# Surrogate-model predictions

Zn4In3AlP4Se4 (space group R3m), carriers: both; ML-HSE06 with spin-orbit coupling where it matters; CBM effective mass 0.148 m0
C11H9F2NO3 (space group P21); ML-r2SCAN+rVV10; CBM effective mass 8.0 m0
Bi2CSnO6 (space group P21/c); ML-r2SCAN+U; CBM effective mass 0.79 m0
Cs2LiTaO4 (cesium lithium tantalum oxide) (space group Imm2); ML-r2SCAN; CBM effective mass 0.53 m0